La<sub>2</sub>TaIr<sub>3</sub>Si<sub>4</sub> [P-4m2, no. 115] | ML-r²SCAN | interband ε2 (1.25 eV): 24.9
VRu2B [P21/m] | ML-r²SCAN | interband ε2 (1.25 eV): 38.0